ML estimates (not simulated directly)

| Formula | Symmetry | Theory | Atomisation energy per atom [eV/atom] |
|---|---|---|---|
| La3GaTe6 | Cmc2_1, #36 | ML-DFT (r2SCAN) | 4.3 |